Machine-learning estimates, not calculations

Compound & Functional & Remark & Work of separation (WoS) [J/m2] \\
\hline
Ti₂GaC(0001)/K₂Se₃(010) & estimated r2SCAN+rVV10 & this method failed a lab check: work of separation & 3.5 \\